1. Fe2NiIr3 [No. 65], neutral V_Ir, iridium chemical potential at its upper limit: ML-r2SCAN formation energy 1.85 eV
2. TlTaO3 [No. 221], neutral V_O, oxygen chemical potential at its upper limit: ML-r2SCAN formation energy 5.14 eV